A fitted model's guesses for possibly hypothetical materials.

When Ia-3 Dy2O3(110) on I-42d MgGeAs2(001) is calculated with ML-r²SCAN+rVV10 with HSE06 band edges (remark: 4f levels left out), the conduction band offset of Dy₂O₃ with respect to MgGeAs₂ is 1.14 eV.
We ran ML-r²SCAN+rVV10 with HSE06 band edges on rock-salt potassium iodide (100)/tetragonal barium titanate (100) and found that its conduction band offset of KI with respect to BaTiO₃ is 2.87 eV.
When pyrite-type platinum diarsenide (100)/cubic ruthenium disulfide (100) is calculated with ML-r²SCAN+rVV10 with HSE06 band edges, the conduction band offset of PtAs₂ with respect to RuS₂ is -0.05 eV.
We ran ML-r²SCAN+rVV10 with HSE06 band edges on Cmc21 SrBi2Ta2O9(100) on I222 Ag2BaSnSe4(100) and found that its conduction band offset of SrBi₂Ta₂O₉ with respect to Ag₂BaSnSe₄ is -0.45 eV.
We ran ML-r²SCAN+rVV10 with HSE06 band edges on matlockite-type lead fluorobromide (001)/cubic cadmium telluride (110) and found that its conduction band offset of PbBrF with respect to CdTe is -0.11 eV.
We ran ML-r²SCAN+rVV10 with HSE06 band edges on tetragonal SrTiN₂(001)/tetragonal zirconium disulfide (100), lattice match 2 and found that its conduction band offset of SrTiN₂ with respect to ZrS₂ is 1.07 eV.
When tetragonal silver indium selenide (110)/cubic Ca₃BiN(110) is calculated with ML-r²SCAN+rVV10 with HSE06 band edges, the conduction band offset of AgInSe₂ with respect to Ca₃BiN is -1.21 eV.
When trigonal Rb₂PtC₂(112̄0)/orthorhombic Si₂CN₄(100) is calculated with ML-r²SCAN+rVV10 with HSE06 band edges, the conduction band offset of Rb₂PtC₂ with respect to Si₂CN₄ is -2.00 eV.